1. AgZn2AlTe4 (I-42m): ML-r²SCAN average linear thermal expansivity at T = 300 K 8.4 10⁻⁶/K
2. Y3Ga5O12 (yttrium gallium garnet) (Ia-3d, No. 230): ML-r²SCAN, quasi-harmonic to first order r2SCAN-calculated average linear thermal expansivity at T = 300 K 7.1 10⁻⁶/K
3. ZrBa2O4 (I4/mmm, No. 139): ML-r²SCAN average linear thermal expansivity at T = 300 K 9.9 10⁻⁶/K
4. CBi2 (P-3m1, No. 164): ML-r²SCAN average linear thermal expansivity at T = 300 K 13.6 10⁻⁶/K
5. Ca2Ir2Se2B (C2/m): ML-r²SCAN, quasi-harmonic to first order r2SCAN-calculated average linear thermal expansivity at T = 300 K 11.4 10⁻⁶/K
6. Bi2CoTh5 (Pbam, No. 55): ML-r²SCAN, quasi-harmonic to first order r2SCAN-calculated average linear thermal expansivity at T = 300 K 9.8 10⁻⁶/K
7. In3BP3N (P-43m, No. 215): ML-r²SCAN+rVV10 average linear thermal expansivity at T = 300 K 4.9 10⁻⁶/K
8. LaIr6B4 (P6/mmm): ML-r²SCAN, quasi-harmonic to first order r2SCAN-calculated average linear thermal expansivity at T = 300 K 6.2 10⁻⁶/K
9. SrS2O7 (strontium disulfate) (Pa-3, No. 205): ML-r²SCAN average linear thermal expansivity at T = 300 K 14.6 10⁻⁶/K
10. Sc5GeS5 (C2/m, No. 12): ML-r²SCAN, quasi-harmonic to first order r2SCAN-calculated average linear thermal expansivity at T = 300 K 11.1 10⁻⁶/K
11. IrSn3 (Pmmn, No. 59): ML-r²SCAN, quasi-harmonic to first order r2SCAN-calculated average linear thermal expansivity at T = 300 K 11.9 10⁻⁶/K
12. V2AgF7 (P-1, No. 2): ML-r²SCAN, quasi-harmonic to first order r2SCAN-calculated average linear thermal expansivity at T = 300 K 16.1 10⁻⁶/K
13. AuRuTa2 (Fm-3m, No. 225): ML-r²SCAN, quasi-harmonic to first order r2SCAN-calculated average linear thermal expansivity at T = 300 K 8.9 10⁻⁶/K
14. Ru3Zn (I4/mcm): ML-r²SCAN average linear thermal expansivity at T = 300 K 9.0 10⁻⁶/K
15. NCu4 (R-3m): ML-r²SCAN average linear thermal expansivity at T = 300 K 12.9 10⁻⁶/K
16. Zr2Se (Pnnm, No. 58): ML-r²SCAN, quasi-harmonic to first order r2SCAN-calculated average linear thermal expansivity at T = 300 K 9.3 10⁻⁶/K
17. AlB3O6 (C2/c): ML-r²SCAN, quasi-harmonic to first order r2SCAN-calculated average linear thermal expansivity at T = 300 K 5.1 10⁻⁶/K
18. InNaSe2 (I4/mcm, No. 140): ML-r²SCAN+rVV10, quasi-harmonic to first order r2SCAN-calculated average linear thermal expansivity at T = 300 K 29.4 10⁻⁶/K
19. Au2Ir (I4/mmm, No. 139): ML-r²SCAN, quasi-harmonic to first order r2SCAN-calculated average linear thermal expansivity at T = 300 K 13.2 10⁻⁶/K
20. Sr23Gd3Zn6Ga2Ge16 (P-3m1): ML-r²SCAN, quasi-harmonic to first order r2SCAN-calculated average linear thermal expansivity at T = 300 K 15.0 10⁻⁶/K
21. Au3In2 (P4/m, No. 83): ML-r²SCAN, quasi-harmonic to first order r2SCAN-calculated average linear thermal expansivity at T = 300 K 20.6 10⁻⁶/K
22. Ti5C4H (C2/m, No. 12): ML-r²SCAN average linear thermal expansivity at T = 300 K 6.6 10⁻⁶/K
23. PdAgMg2Er2La2 (P-4m2, No. 115): ML-r²SCAN, quasi-harmonic to first order r2SCAN-calculated average linear thermal expansivity at T = 300 K 13.1 10⁻⁶/K
24. SnBe2MgSO4 (Cmcm, No. 63): ML-r²SCAN+rVV10, quasi-harmonic to first order r2SCAN-calculated average linear thermal expansivity at T = 300 K 6.6 10⁻⁶/K
25. AlNi5P2 (Immm, No. 71): ML-r²SCAN average linear thermal expansivity at T = 300 K 12.2 10⁻⁶/K
26. YGaSb3Pd2Ru (P4mm): ML-r²SCAN, quasi-harmonic to first order r2SCAN-calculated average linear thermal expansivity at T = 300 K 12.3 10⁻⁶/K
27. CuRhCa2 (Amm2, No. 38): ML-r²SCAN, quasi-harmonic to first order r2SCAN-calculated average linear thermal expansivity at T = 300 K 14.4 10⁻⁶/K
28. BeCr4Fe8BAs7 (C2/m): ML-r²SCAN, quasi-harmonic to first order r2SCAN-calculated average linear thermal expansivity at T = 300 K 13.1 10⁻⁶/K
29. Gd3Al5O12 (Ia-3d): ML-r²SCAN average linear thermal expansivity at T = 300 K 6.6 10⁻⁶/K
30. ZnGa2O4 (zinc gallate) (I-42d, No. 122): ML-r²SCAN, quasi-harmonic to first order r2SCAN-calculated average linear thermal expansivity at T = 300 K 2.6 10⁻⁶/K
31. Rh2NiMg3 (I422, No. 97): ML-r²SCAN, quasi-harmonic to first order r2SCAN-calculated average linear thermal expansivity at T = 300 K 11.8 10⁻⁶/K
32. GaV8C4 (P-3m1, No. 164): ML-r²SCAN average linear thermal expansivity at T = 300 K 5.9 10⁻⁶/K